Estimated by a model fitted to DFT

[estimated HSE] 4H-SiC in P63mc, As on Si's site next to S on C's site (remark: shallow levels aren't counted): (+2/+3) level relative to the valence band maximum = 1.29 eV
[ML-HSE] zinc-blende InP in F-43m, P on the In site adjacent to As replacing In (remark: shallow levels aren't counted): (0/+1) level relative to the valence band maximum = 1.1 eV
[ML-HSE] monoclinic HfO2 in P21/c, W on Hf's site next to interstitial Cu (remark: shallow levels aren't counted): (-2/-1) level relative to the valence band maximum = 5.02 eV
[ML-HSE] zinc-blende CdTe in F-43m, I replacing Te adjacent to Ga replacing Cd (remark: shallow levels aren't counted): (0/+2) level relative to the valence band maximum = 1.4 eV
[ML-predicted HSE] wurtzite GaN, Co at an interstitial site adjacent to F replacing N (remark: shallow levels aren't counted): (+3/+4) level relative to the valence band maximum = 0.56 eV
[ML-HSE] ZrSiO4 in I41/amd, B on Si's site next to interstitial K (remark: shallow levels aren't counted): (-2/0) level relative to the valence band maximum = 6.35 eV
[estimated HSE] beta-Ga2O3, F at an interstitial site adjacent to Mo replacing Ga (remark: shallow levels aren't counted): (-1/0) level relative to the valence band maximum = 3.62 eV
[ML-estimated HSE] zircon-type HfO4Si, O-site vacancy adjacent to Fe replacing Si (remark: shallow levels aren't counted): (-4/-3) level relative to the valence band maximum = 7.05 eV